Surrogate-model predictions

hexagonal gallium nitride, B–W defect pair (B(Ga)–W(Ga)) by estimated HSE06 (remark: shallow levels aren't counted) -> (+3/+2) charge transition level above the VBM 1.3 eV